Approximate values from a learned model for real and hypothetical materials

| formula | symmetry | functional | remark | result |
|---|---|---|---|---|
| K2SnIBr3 | P-1 | ML-r2SCAN+rVV10 | - | E_form -1.41 eV per atom |
| Ag(111)/KAlF4(001), fit 2 | - | ML-r2SCAN+rVV10 with HSE06 band edges | this method failed a lab check | Ec − EF at the interface 5.42 eV |
| PuCl4 | I41/amd | ML-r2SCAN+rVV10 | without LO-TO splitting | highest Γ-point phonon frequency 309 cm^-1 |
| melt-quenched amorphous In2O3–TiO2–WO3 (32.5 mol% In2O3, 39.7 mol% TiO2, 27.8 mol% WO3) | - | ML-r2SCAN+rVV10 | a learned potential made the glass | density 6.11 g/cm3 |